# Approximate values from a learned model for materials that may not exist (not calculations)

formula, symmetry, case, functional, remark, result
crystalline PtW in contact with a-ZrO2, -, -, ML-r2SCAN, a learned potential made the glass, work of separation with slabs frozen at the interface geometry 3.0 J m⁻²
single-layer palladium disulfide/tin(101) interface, -, -, ML-r2SCAN+rVV10, -, unrelaxed interfacial cleavage energy 0.4 J m⁻²
rhombohedral Li14In5P10C10, R-3m, -, ML-r2SCAN+D4, -, ΔHf -0.4 eV atom⁻¹
P4/mmm Ca3BN3(110) on Fd-3m Si(100), -, -, ML-r2SCAN+rVV10 with HSE06 band edges, -, hole barrier from the film into the substrate -0.3 eV
monoclinic InWO3, C2/c, -, ML-HSE06, -, electronic dielectric constant 7.1
"antiperovskite potassium auride oxide (110) grown on rock-salt lithium iodide (110), fit 2", -, -, ML-r2SCAN+rVV10 with HSE06 band edges, -, hole barrier from the film into the substrate 2.4 eV
monoclinic Zn3SnPN5, P21, P-site vacancy, ML-HSE06, further charges may be stable, (+/0) CTL above the VBM 2.1 eV
In0.4375Ga0.5625As/AlAs0.375Sb0.625 on InAs0.6875P0.3125(110), -, -, ML-HSE06+SOC, this method failed a lab check, hole barrier from the first layer into the second layer 0.1 eV
orthorhombic Mn6ZnGeN2, Pmmn, -, ML-r2SCAN, -, bulk resistivity at room temperature 74 μΩ cm
CaMg3Be6Te10, Cm, -, ML-r2SCAN+rVV10, -, bulk modulus 47 GPa
crystalline V3HfN4 on amorphous ZrO2, -, -, ML-r2SCAN, a learned potential made the glass; this method failed a lab check, gate electrode EWF 3.7 eV
monoclinic LaSiP3, P21/c, at 300 kelvin, ML-r2SCAN, -, κ_lat without phonon-isotope scattering 4 W/m·K
single-layer tin selenide/nickel disilicide (111) interface, -, -, ML-r2SCAN+rVV10 with HSE06 band edges, this method failed a lab check, n-type Schottky barrier height 0.8 eV
monoclinic Zr3Nb3V2P6N4, C2, -, ML-PBEsol, -, bulk modulus 191 GPa
hexagonal Cu3Ta6WO19, P63/m, "W vacancy diffusion, ion charge: 1, path: the easiest", ML-HSE06 on a learned potential's paths, -, activation barrier for hopping 3.0 eV
hexagonal Al5C3N(0001) grown on half-Heusler yttrium platinum antimonide (100), -, -, ML-r2SCAN+rVV10 with HSE06 band edges, -, hole barrier from the film into the substrate -1.9 eV